crystal & space group & case & functional & remark & result \\
\hline
La2CaGeO6 & R-3 & - & ML-HSE06 hybrid DFT & - & predicted E_gap 6.22 eV \\
Ir7La3Ge2 & R-3m & - & ML-r2SCAN meta-GGA & - & ω_p 2.45 eV \\
NiCrY2Si2C & Cm & - & ML-r2SCAN meta-GGA & - & predicted E_gap 0.00 eV \\
LiKS & P4/nmm & Li diffusion via vacancies, ion charge: 1, path: the easiest & ML-r²SCAN+rVV10 on a learned potential's paths & - & diffusion barrier 0.69 eV \\
InZn2Ti5 & I4/mmm & - & ML-r2SCAN meta-GGA & - & E_f -0.20 eV/atom \\
Fe(110)/rock salt-structured VC(110) & - & - & ML-r²SCAN+rVV10 & this method failed a lab check & ideal work of separation (W_sep) 5.05 J m-2 \\
YBr3 & R-3 & - & ML-HSE06 hybrid DFT & - & predicted E_gap 5.06 eV \\
monoclinic Bi2O3(11-1)/orthorhombic SiSe2(010) interface & - & - & ML-r²SCAN+rVV10 with HSE06 band edges & - & VBO (Bi2O3 relative to SiSe2) 0.69 eV \\
InAs(001) covered by CoGa & - & - & ML-r2SCAN meta-GGA & - & interface energy per unit area 0.89 J m-2 \\
LiCuGa2S4 & I-4 & P on S's site & ML-r²SCAN with HSE06 band edges & further charges may be stable & (0/-1) CTL above the VBM 1.30 eV \\
RaLiSiAgTe2S2 & Ama2 & - & ML-DD-r²SCANH with spin-orbit coupling & - & predicted E_gap 2.51 eV \\
CdBaOS (010) surface & Cmcm & - & ML-r2SCAN meta-GGA & - & γ_surf 0.47 J m-2 \\
Sb2As6Se (001) surface & I4/mmm & - & ML-r2SCAN meta-GGA & - & γ_surf 0.13 J m-2 \\
TaGdO4 & C2/c & Gd on the Ta site & ML-HSE06 hybrid DFT & further charges may be stable & (0/-1) CTL above the VBM 0.91 eV \\
Ca6Mg6Te2Ru3O12 & P4/mmm & - & ML-r²SCAN+rVV10, from the Fermi surface & - & mean intraband plasma frequency 2.48 eV \\
Ni4V2O9 & P21 & (001) surface & ML-r2SCAN meta-GGA & - & γ_surf 1.00 J m-2 \\